SnZr<sub>3</sub>O<sub>8</sub> (P-1) by ML-DFT (r2SCAN) -> v<sub>t</sub> 3.65 km/s
Y<sub>3</sub>Ni<sub>2</sub>Ir<sub>7</sub> (R-3m) by ML-DFT (r2SCAN) -> bare Drude plasma energy 3.11 eV
SrAu2BiSb (P4/nmm) by ML-r2SCAN+rVV10 -> elastic constant C<sub>66</sub> 18.5 GPa
ScPdGa (P6<sub>3</sub>/mmc) by ML-DFT (r2SCAN) -> imaginary part of the interband dielectric function at 1 eV 20.4
Ti16Ag4MoRh3 (P3m1) by ML-DFT (r2SCAN) -> visible transmittance T<sub>vis</sub> at a film thickness of 10 nm 18.8 %
SnGaSe<sub>3</sub> (P1) by ML-r2SCAN+rVV10 -> elastic constant C<sub>11</sub> 48 GPa
Sc<sub>2</sub>Al<sub>4</sub>Cu<sub>3</sub>Au<sub>3</sub> (R-3m) by ML-DFT (r2SCAN) -> imaginary part of the interband dielectric function at 5 eV 7.94
Ga<sub>2</sub>SiPo (I-42d) by ML-DFT (r2SCAN) -> F<sub>vib</sub> including zero-point energy at 100 K 25.9 meV per atom
W2CrSi2 (P4/mbm) by ML-DFT (r2SCAN) -> d ln μ/d ln V of the magnetic moment μ 1.95
Sr<sub>3</sub>BaOsO<sub>6</sub> (R-3c) by ML-DFT (r2SCAN) -> electronic band gap at the r2SCAN level without SOC 0.48 eV
V<sub>3</sub>Ni<sub>2</sub> (I4/mmm) by ML-DFT (r2SCAN) -> imaginary part of the interband dielectric function at 1.25 eV 38.8
Na<sub>2</sub>Ca<sub>3</sub>PaS<sub>6</sub> (C2/m) by ML-DFT (r2SCAN) -> Fröhlich α (holes) 7.6
Y<sub>6</sub>GeBi (P4/mmm) by ML-DFT (r2SCAN) -> K/G 1.81
MgBe<sub>2</sub>(PO<sub>4</sub>)<sub>2</sub> (C2/c) by ML-DFT (r2SCAN) -> compressional wave velocity 7.99 km/s
Dy<sub>4</sub>S<sub>3</sub> (C2/m) by ML-DFT (r2SCAN) -> resistivity–mean free path product along the worst axis 32.6 ×10⁻¹⁶ Ω m²
LaCr<sub>3</sub>(BO<sub>3</sub>)<sub>4</sub> (R32) by ML-r2SCAN+U -> largest atom-resolved magnetic moment 2.49 μB